# Output of a DFT surrogate for known or invented materials (not first-principles results)

ML-DFT-HSE06 run on ordered Mg0.75Zn0.25O in P-43m, #215, Al_Mg (remark: further charges may be stable) finished: donor level (+/0) above E_v = 4.37 eV
ML-r2SCANh run on Cd6TiO8 in P21/m finished: high-frequency dielectric constant = 4.85
ML-r2SCAN+rVV10 with HSE06 band edges run on rutile RuO2(101)/cubic CsAu(110) stack (remark: this method failed a lab check) finished: electron injection barrier = 0.35 eV
ML-DFT-r2SCAN run on Al, isolated Ru impurity finished: ΔH_sol (elemental solute reference) = -1.84 eV
ML-DFT-r2SCAN run on non-crystalline Ge–Sb–Se (31 at.% Ge, 21 at.% Sb and 48 at.% Se) (remark: a learned potential made the glass) finished: static dielectric constant ε_0 = 22.6
ML-r2SCAN on a learned potential's paths run on CuNi5S4 in C2, #5, S_i migration, path: the easiest finished: migration energy barrier = 0.65 eV
ML-DFT-r2SCAN run on Mo2NiGa3 in P63/mmc, #194 finished: G = 107 GPa
ML-r2SCAN+rVV10 run on two-layer OsSeS slab (remark: this method failed a lab check) finished: work of adhesion (W_ad) = 0.440 J/m2
ML-r2SCAN+rVV10 with HSE06 band edges run on single-layer MoSe2 supported on Ag(100) (remark: this method failed a lab check) finished: electron injection barrier = 0.53 eV
ML-DFT-HSE06 run on Na3Be2ZnP3 in Cmcm, #63, Be_i (remark: further charges may be stable) finished: acceptor ionization energy (0/-) = 1.73 eV
ML-DFT-r2SCAN run on Al2Si2Po2S3O20 in I4/mmm, #139 (remark: without LO-TO splitting) finished: top zone-centre optical mode = 1250 cm^-1
ML-r2SCAN and r2SCAN+rVV10 run on RbSc5S8 in C2/m, #12 finished: high-frequency dielectric constant = 6.11
ML-r2SCAN, quasi-harmonic to first order run on Fe2VSc in Fm-3m, #225 finished: mean linear thermal expansion coefficient at room temperature from r2SCAN = 12.0 ppm/°C
ML-r2SCAN+rVV10 run on cubic LaS(100) with a trigonal AgScSe2(0001) overlayer (remark: this method failed a lab check) finished: ideal work of separation (W_sep) = 1.43 J/m2
ML-DFT-r2SCAN run on YNiRh4 in Cmcm, #63 finished: incompressibility = 187 GPa
ML-DFT-r2SCAN run on Rb2TlO2F in Pmmn finished: valence-band hole effective mass = 3.00 m_e
ML-DFT-r2SCAN run on MoRh6Zn5 in Cmmm finished: plasma frequency = 3.40 eV
ML-DFT-HSE06 run on non-crystalline SiYTiOx (Si:Y:Ti = 63:32:5) (remark: a learned potential made the glass) finished: predicted band gap (tail states included) = 4.98 eV
an ML model of a dielectric-dependent hybrid+SOC run on BaTiO3–LaSc0.25Lu0.75O3 heterointerface, pseudomorphic on SrHf0.75Ti0.25O3(001) (remark: this method failed a lab check) finished: electron barrier from BaTiO3 into LaSc0.25Lu0.75O3 = 3.43 eV
an ML model of the study of adsorption in HSE06+D4 (starting from r2SCAN's structures) run on Ca3YPd8 in R3m, #160, (11-20)-oriented surface finished: energy change on hydrogen adsorption using the HSE06 hybrid functional with Grimme's D4 dispersion = -0.85 eV
ML-DFT-r2SCAN run on Zn3BeTe4 in I-42m, #121 (remark: without LO-TO splitting) finished: top zone-centre optical mode = 428 cm^-1
ML-r2SCAN+rVV10 with HSE06 band edges run on tetragonal CrO2(101)/skutterudite IrAs3(110) stack (remark: this method failed a lab check) finished: electron injection barrier = 1.06 eV
ML-DFT-r2SCAN run on ScTiSbO6 in P312, #149, (2-1-12)-oriented surface finished: surface formation energy = 1.20 J/m2
ML-r2SCAN+rVV10 with HSE06 band edges run on P-62m Pt2Ge(10-11) on Pnma GeSe(100) (remark: this method failed a lab check) finished: electron injection barrier = 0.74 eV